Estimated by a model fitted to DFT

| Formula | Symmetry | Case | Theory | Remark | Result |
|---|---|---|---|---|---|
| monoclinic HfO2 | P21/c | As on O's site next to Ca on Hf's site | ML-HSE | - | complex binding energy (As_O[2+] + Ca_Hf[2-] ⇌ (As_O-Ca_Hf)[0], positive = bound) 1.66 eV |
| 3C-SiC | F-43m | C on Si's site next to Cl on C's site | ML-estimated HSE | - | complex binding energy (EF at the CBM, positive = bound) 2.43 eV |
| beta-gallium(III) oxide | C2/m, #12 | tellurium-vacancy pair (Te_O–v_O) | ML-predicted HSE | shallow levels aren't counted | (4+/2+) defect level above the top of the valence band 0.98 eV |
| theta-aluminum oxide | - | rhenium-silicon pair (Re_Al–Si_Al) | ML-estimated HSE | - | complex binding energy (Re_Al[0] + Si_Al[+] ⇌ (Re_Al-Si_Al)[+], positive = bound) 0.11 eV |
| ZrO2 | P42/nmc | Ta migration by the interstitial mechanism, tetragonal, charge +2 | estimated HSE | - | migration barrier 2.25 eV |
| ordered Hf0.5Zr0.5O2 | Pc, #7 | beryllium-carbon pair (Be_Hf–C_Zr), ordered alloy structure | estimated HSE | - | complex binding energy (Be_Hf[0] + C_Zr[0] ⇌ (Be_Hf-C_Zr)[0], positive = bound) 1.46 eV |